Estimates, from a fitted model

ML-estimated c lattice parameter [Å]:
NiCrS2 (R-3m), 15.25
Eu2SiS3Cl2 (I4/m), 8.11
KTlO2 (R-3m), 19.54
Ba3B2TeO9 (P-3c1), 12.26
NaZnGaN2 (I4/mmm), 10.25
Ba2LiGaGe2 (P4/nmm), 9.58
InLaORu (P4/nmm), 9.75
HoGe2Rh2 (I4/mmm), 10.32